ML-r²SCAN gives a (40-1) slab of Na2Zr4S (C2/m) a workfunction of 3.02 eV.

ML-r²SCAN predicts that a (100) slab of RuYGe3 (I4mm) has a workfunction of 4.24 eV.

ML-r2SCAN+rVV10 gives the (110) surface of ZrSnP (P4/nmm) a workfunction of 4.18 eV.

ML-r²SCAN gives a (100) slab of Fe4SiAs2 (I4/mcm) a workfunction of 4.82 eV.

ML-r²SCAN gives the (001) surface of CaVZn (I4/mmm) a workfunction of 2.58 eV.

ML-r²SCAN gives a (110) slab of Bi4Pd (P4/nbm) a workfunction of 4.01 eV.

ML-r²SCAN gives a (100) slab of IrNiSc3 (Pmmn) a workfunction of 3.22 eV.

ML-PBEsol gives a (103) slab of Cu2PdSi2 (I4/mmm) a workfunction of 4.74 eV.